# Values estimated by a neural network for real and hypothetical materials (not first-principles results)

With ML-RPBE, we obtain for a (112)-oriented surface of Ni5SnIn (P4/mmm) an adsorption energy of O by RPBE of 0.16 eV.
With ML-RPBE, we obtain for a (011)-oriented surface of SrNiIn4 (Cmcm) an adsorption energy of CH3 by RPBE of 0.82 eV.
With an ML model of the study of adsorption in HSE06 (starting from r2SCAN's structures), we obtain for the (0001) surface of ZrGeSi (P-6m2) an adsorption energy of OH by HSE06 of -0.43 eV.
Calculations on a (130)-oriented surface of h-TiAl2 with ML-RPBE yield an adsorption energy of OH by RPBE of -1.38 eV.
With ML-RPBE, we obtain for the (011) surface of Co3B (Pnma) an adsorption energy of OH by RPBE of -0.41 eV.
Calculations on a (041)-oriented surface of TbFe2SnN (Cmcm) with an ML model of the study of adsorption in HSE06+D4 (starting from r2SCAN's structures) yield an adsorption energy of O by HSE06+D4 of -1.40 eV.
With ML-r²SCAN, we obtain for a (11-1)-oriented surface of Ti3Ni5P4 (Pm) an adsorption energy of H by r2SCAN of -0.88 eV.
With ML-RPBE, we obtain for a (12-1)-oriented surface of La5Se7 (P-1) an adsorption energy of OH by RPBE of -1.26 eV.
With ML-RPBE, we obtain for a (110)-oriented surface of La3Ga5O12 (Ia-3d) an adsorption energy of N by RPBE of 1.50 eV.
With an ML model of the study of adsorption in HSE06 (starting from r2SCAN's structures), we obtain for the (113) surface of BiTa2S7 (C2/m) an adsorption energy of S by HSE06 of 0.55 eV.
With ML-RPBE, we obtain for the (001) surface of ScMgAu2 (P4/mmm) an adsorption energy of H by RPBE of -0.15 eV.
With ML-RPBE, we obtain for a (01-15)-oriented surface of Zr3W2 (R-3m) an adsorption energy of Cl by RPBE of -2.45 eV.
With ML-r²SCAN, we obtain for the (130) surface of Ge9Si (Cmcm) an adsorption energy of H by r2SCAN of -0.42 eV.
With an ML model of the study of adsorption in HSE06+D4 (starting from r2SCAN's structures), we obtain for a (100)-oriented surface of TiGe3B4O14 (C2) an adsorption energy of F by HSE06+D4 of 1.23 eV.
Calculations on a (113)-oriented surface of NiCuAl2 (P4/mmm) with ML-RPBE yield an adsorption energy of H by RPBE of -0.13 eV.
Calculations on a (001)-oriented surface of Nb5B2As (I4/mcm) with ML-RPBE yield an adsorption energy of C by RPBE of 0.29 eV.